Surrogate-model predictions

Calculations on the O vacancy beside As replacing a Hf atom in monoclinic HfO2 with ML-HSE06 (remark: shallow levels aren't counted) yield a transition level for -3/-4 relative to the VBM of 5.53 eV.